The following values are all machine-learning estimates of the named functional's results, rather than calculations or measurements. Some random noise has been added.

For reference, the ML-r2SCAN work of separation after relaxation for the TiAl(101)/olivine-type BeAl2O4(101) boundary decorated with Al at an areal density of 4.4 nm^-2 (remark: not checked against measurements) is about 1.2 J/m².
Density functional theory with ML-r2SCAN+rVV10 puts the relaxed film-substrate work of separation for the Ni(001)/TiO2-ended cubic perovskite-type SrTiO3(001) interface after the addition of 5.3e14 atoms/cm² of N (remark: this method failed a lab check: a work of adhesion's change between two substrates) at about 0.98 J/m².
The ML-r2SCAN value of the relaxed adhesion energy (work per area to split the interface, minimized over which surface keeps the impurity) for rutile-type ZnF2(110) coated with Au(001), with F at a dose of 9.7e14 cm^-2 at the boundary (remark: not checked against measurements) is about 0.9 J/m².
Question: For the interface between Pd(001) and tugarinovite-type MoO2(100) containing Al at an areal density of 8.5 nm^-2 (remark: this method has passed no lab check, and failed one on pairs that react), what is the interfacial work of separation (both surfaces relaxed, impurity retained by the one that binds it more strongly) in ML-r2SCAN+rVV10? Answer: 2.2 J/m².
The ML-r2SCAN+rVV10 relaxed interfacial work of separation for an interface holding S at an areal density of 11.3 nm^-2 between Co(0001) and quartz-type SiO2(0001) (remark: this method failed a lab check: a work of adhesion's change between two substrates) is about 0.4 J/m².
Question: For polar orthorhombic hafnia-type ZrO2(210) coated with TiAl(101), with H impurities at 1.1e15 cm⁻² at the boundary (remark: this method failed a lab check: a work of adhesion's change between two substrates), what is the interfacial work of separation in ML-r2SCAN+rVV10? Answer: 1.35 J/m².
If you need the relaxed work of separation for a layer of Pd(001) on a substrate of PdCoO2(01-12) (delafossite structure) with H at 13.1 atoms per nm² sandwiched between them (remark: not checked against measurements), ML-r2SCAN gives 0.8 J/m2.
Using ML-r2SCAN+rVV10, we find that the work of separation (relaxed, with the impurity staying on whichever surface gives the lower energy) for an interface holding H impurities at 5.9e14 cm⁻² between Mo(110) and N-ended ε-Fe2N-type Ta2N(11-21) (remark: this method has passed no lab check, and failed one on pairs that react) is 3.0 J/m².
